Estimated by a model fitted to DFT

4H-SiC, La_C bound to a nearest-neighbour C vacancy with charge +3
functional: estimated HSE06
migration barrier: 5.5 eV

CaF2 in Fm-3m, Re(Ca) diffusing via V(Ca) in the -1 charge state, fluorite-type
functional: ML-estimated HSE06
migration barrier: 2.65 eV